crystal	space group	functional	widest gap in the phonon density of states [cm-1]
TaS (tantalum monosulfide)	Imma, no. 74	ML-DFT (r2SCAN)	43
Ba2O5Sc2	C2/c, no. 15	ML-DFT (r2SCAN)	25